Machine-learned estimates follow: all values approximate what the named method would give, and none is a calculation or measurement. Some random noise has been added.

ML-estimated r2SCAN | the K/SiGe(110) interface with an interstitial C atom (remark: an idealized interface) | dopant segregation energy | -1.7 eV
In ML-estimated r2SCAN, the segregation energy (energy change on moving the dopant from inside the semiconductor to its most stable interface site) associated with an interstitial Zn atom placed at the Ni3Ge-on-Si(111) interface (remark: an idealized interface) is about -2.2 eV.
[ML-estimated r2SCAN] The interfacial segregation energy (energy at the preferred interface site, taking the semiconductor interior as zero) for the Se-on-Si substitution at the interface of Si(110) with an overlayer of Ir (remark: an idealized interface) is about -2.3 eV.
At the ML-estimated r2SCAN level, the interface segregation energy (lowest-energy interface site minus semiconductor bulk site) for the Al interstitial at the interface between Be5Au and Si(110) (remark: an idealized interface) is about -1.99 eV.
[ML-estimated r2SCAN] The dopant segregation energy (positive if the dopant prefers the semiconductor interior to every interface site) for Bi at a site normally held by Si sitting between the Mg (hcp) film and the SiGe(001) surface (remark: an idealized interface) is -2.6 eV.
In ML-estimated r2SCAN, the segregation energy (negative when the best interface site is more stable than a site inside the semiconductor) associated with one B atom in place of a host Si atom at the interface of MoNi4 on Si(111) (remark: an idealized interface) is about -0.50 eV.
The ML-estimated r2SCAN value of the best-site segregation energy for the Pt2Si/Si(110) heterointerface hosting the Ge-on-Si substitution (remark: an idealized interface) is -0.1 eV.
ML-estimated r2SCAN dopant segregation energy for N at an interstitial site sitting between the Ru2Si film and the Ge(111) surface (remark: an idealized interface): -2.5 eV.
Within the ML-estimated r2SCAN approximation, the dopant segregation energy (positive if the dopant prefers the semiconductor interior to every interface site) for the Pd interstitial at the Rh2Sn (relaxed from COD 1522864)/Si(111) interface (remark: an idealized interface) takes the value about -1.82 eV.
The ML-estimated r2SCAN number for the energy of segregation (dopant at the optimal interface site minus dopant in the semiconductor) of the Mo3Ge/Ge(001) interface with Na at an interstitial site (remark: an idealized interface) is about -2.3 eV.
